Machine-learning estimates, not calculations

ML-HSE06 predicts that C on the O sublattice paired with K substituting for Al at nearest-neighbour distance in α-Al2O3 has a complex binding energy for total charge -2 of 1 eV.

ML-estimated HSE06 gives the Se_Si-Na_i pair in diamond cubic Si (Fd-3m) a Fermi-level-dependent binding energy at mid-gap of 0.15 eV.